# ML estimates for real and hypothetical materials (not simulated directly)

Rb5Na2SrYLu2Cl18 (P3m1) | ML-r2SCAN+rVV10 | electron effective mass m*: 4.1 m0
Cu2Ag2H6Rh3Br2O3 (I222) | ML-r2SCAN+U | predicted E_gap: 0.00 eV
TaNbO4 (I41) | ML-r²SCAN | electron effective mass m*: 1.42 m0
RhPd2Pt2 intermetallic (I4/mmm), (310)-oriented surface | ML-r²SCAN | vacuum work function: 5.15 eV
ordered ZnSi4Se6.75S2.25 (P42/mnm), temperature: 300 | ML-r²SCAN | Tr(κL)/3 of the isotopically pure material at room temperature (BTE, r2SCAN functional): 1.45 W m⁻¹ K⁻¹
cadmium aluminum antimonide CdAl3Sb5 (I41/a) | ML-r2SCAN+rVV10 | ΔHf: -0.08 eV/atom
Pt2Pd5Cu16ScY2 (P4mm) | ML-r²SCAN | ΔHf: -0.31 eV/atom
tantalum rhodium indium antimonide Ta2Rh2InSb (I-42d) | ML-r²SCAN | electron effective mass m*: 0.42 m0
sodium cobalt fluoride Na5CoF8 (Cmmm), (111)-oriented surface, from the bulk band edges | ML-HSE06 | E_vac − E_VBM: 7.68 eV
cubic ScAl3(100)/tetragonal K2PdCl4(001) | ML-r2SCAN+rVV10 with HSE06 band edges (remark: this method failed a lab check) | n-SBH: 0.51 eV
Zr3TaZn11Mo (P21/m) | ML-r²SCAN | ωp: 2.48 eV
MnGa2Se2S2 (Imma) | ML-r²SCAN | shear modulus G: 28.0 GPa